Estimates, from a fitted model

For each compound: ML-estimated index n; ML-estimated coefficient of thermal conductivity [W/(m K)]
Tl2Cu2S3O12 = 1.76 1.72
In2GaN3 = 2.60 31.4